Predictions of a model fitted to DFT for materials that may not exist.

Crystal	Method	Remark	Energy of formation from the elements [eV/atom]
amorphous Fe71Ba16In13 oxynitride with 42% N	ML-r²SCAN+rVV10	a learned potential made the glass	-1.31
a-SiAlON (26.5 at.% Si, 14.3 at.% Al, 28.4 at.% O and 30.8 at.% N)	ML-r²SCAN+rVV10	a learned potential made the glass	-1.98
a-S-Te-Si (27 at.% Te and 11 at.% Si, balance S)	ML-r²SCAN+rVV10	a learned potential made the glass	-0.12
a-Se-W-Te (34 at.% W and 13 at.% Te, balance Se)	ML-r²SCAN+rVV10	a learned potential made the glass	-0.36
amorphous zinc silicon tungsten oxide (Zn0.57Si0.28W0.15O1.58)	ML-r²SCAN+rVV10	a learned potential made the glass	-2.19
a-Sn-In-W-O (cation ratio Sn:In:W = 77:15:8)	ML-r²SCAN+rVV10	a learned potential made the glass	-1.79
a-AlBYHfON (18.6 at.% Al, 14.8 at.% B, 4.6 at.% Y, 4.2 at.% Hf, 42.1 at.% O and 15.6 at.% N)	ML-r²SCAN+rVV10	a learned potential made the glass	-2.59
amorphous Hf49Co27Al17Ba7 oxynitride with 28% N	ML-r²SCAN+rVV10	a learned potential made the glass	-2.66
amorphous phosphorus silicon oxide (P0.61Si0.39O2.305)	ML-r²SCAN+rVV10	a learned potential made the glass	-2.49
a-La-Lu-O (cation ratio La:Lu = 66:34)	ML-r²SCAN+rVV10	a learned potential made the glass	-3.69
amorphous W59Ni41 oxide	ML-r²SCAN+rVV10	a learned potential made the glass	-2.12
amorphous Ta46Ti33B21 oxide	ML-r²SCAN+rVV10	a learned potential made the glass	-3.00